Surrogate-model predictions for real and hypothetical materials (not calculations).

ML-r2SCAN with HSE06 band edges gives InAlAs$_{2}$(001) contacted by Zr$_{3}$In (remark: this method failed a lab check) an electron Schottky barrier of 0.4 eV.

ML-HSE06 hybrid DFT gives HfLaYSi$_{2}$ (P2$_{1}$/m) an estimated band gap of 0.0 eV.

ML-HSE06 with spin–orbit coupling predicts that Zn0.375Cd0.625Se/In0.5625Ga0.4375As0.8125P0.1875 on GaAs(001) (remark: this method failed a lab check) has a valence band discontinuity ΔE$_{v}$ (positive if higher in Zn$_{0.375}$Cd$_{0.625}$Se) of -0.8 eV.

ML-r2SCAN+rVV10 predicts that amorphous Ta81Zr14Ti5 oxide (remark: a learned potential made the glass) has a per-atom formation energy of -3.1 eV/atom.

ML-r2SCAN meta-GGA gives Si$_{21.2}$La$_{8.7}$Zr$_{4.9}$O$_{65.2}$ glass (remark: a learned potential made the glass) a static relative permittivity of 10.

ML-r2SCAN meta-GGA gives ordered Ga$_{0.25}$In$_{0.75}$P (P3m1) an α$_{V}$/3 at 300 K of 5 10⁻⁶/K.

ML-r2SCAN meta-GGA predicts that a (100)-oriented BaPt$_{2}$O$_{5}$ surface (C2/m) has a surface energy per unit area of 0.6 J m⁻².

ML-r2SCAN with HSE06 band edges gives a Ti-on-Ni antisite defect in NiTiO$_{3}$ (R$\bar{3}$) (remark: further charges may be stable) a (+/0) charge transition level above the VBM of 3.7 eV.